Rough figures, taken from calculations and perturbed at random

crystal & case & method & binding energy of the pair in charge state +1 [eV] \\
\hline
wurtzite GaN & single F atom replacing N and a single Zn atom replacing Ga on neighbouring sites & approximate HSE06 & 2.09 \\